Surrogate-model predictions for real and hypothetical materials (not calculations).

crystal, space group, system, functional, remark, result
(H3O)BrO3, #33, -, ML-r2SCAN+rVV10, -, minimum phonon thermal conductivity 0.89 W m⁻¹ K⁻¹
NaFe2Tc3C6O6, #2, -, ML-r2SCAN+U shifted to the HSE06 gap, -, optical anisotropy Δn in the long-wavelength limit 0.35
AgTbO2, #141, -, ML-GW (G0W0@r2SCAN), 4f levels left out, estimated Eg^dir 3.23 eV
BaPdGa2Sn, #107, -, ML-DFT-r2SCAN, -, volume 23.8 Å³/atom
Ti2AuAl, #123, -, ML-DFT-r2SCAN, -, lateral contraction ratio ν 0.296
Y3Lu6Tc3O17F5, #31, -, ML-DFT-HSE06, -, estimated min. direct gap (incl. SOC) 3.05 eV
double perovskite Ba2TmNbO6, -, -, ML-DFT-r2SCAN, -, hole Fröhlich parameter αh 4.3
Rb6Ti10O23, P-62m, -, ML-r2SCAN shifted to the HSE06 gap, -, c-axis refractive index at 589 nm 2.09
YAu2Al, #123, -, ML-DFT-r2SCAN, -, cohesive energy per atom 4.36 eV per atom
La9CuBi2, #123, -, ML-DFT-r2SCAN, -, real dielectric function ε1(633 nm) -9.4
Ga2La4O9, #165, -, ML-DFT-r2SCAN, -, Froehlich coupling parameter of the electron polaron 2.25
Ca3Ga6PtB2, #166, -, ML-DFT-r2SCAN, -, DOS at the Fermi level 0.270 per eV per atom
Ti3V3Au2, #155, -, ML-DFT-r2SCAN, -, electrical resistivity times electron MFP 31.6 ×10⁻¹⁶ Ω m²
Ag2PtH4, I4/mmm, -, ML-DFT-r2SCAN, -, maximum phonon gap 810 1/cm
LuSi3Bi3O12, #14, -, ML-DFT-HSE06, -, reflectance in the transparent region below the gap 0.103
P4/ncc Sr3SiO5(110)/P213 CoSi(110), -, -, ML-r2SCAN+rVV10, -, minimum atom–atom distance between film and substrate 1.67 Å
Al2CoAg, #123, -, ML-DFT-r2SCAN, -, mean sound velocity vm 3.56 km/s
Ca2Sb2O7, Fd-3m, at 300 K, ML-DFT-r2SCAN, -, thermal-conductivity-weighted median phonon lifetime 16.7 ps
SrSc2SiO6, #14, -, ML-DFT-HSE06, -, estimated Eg^dir 5.84 eV
BaLaY2Sn4, #47, -, ML-DFT-r2SCAN, -, ε2 at 633 nm 16.9
Mn2Fe3NiF12, #15, -, ML-r2SCAN+U, -, estimated Eg^dir 2.51 eV
Tb3CHf, #63, -, ML-DFT-r2SCAN, 4f levels left out, estimated band gap with SOC 0.00 eV
YNa3Se3, #148, -, ML-DFT-r2SCAN, -, longitudinal speed of sound 4.11 km/s
Ca4ZnCoSi4O14, P-4, -, ML-r2SCAN+U shifted to the HSE06 gap, -, index of refraction at 589 nm for light polarized perpendicular to the c-axis 1.70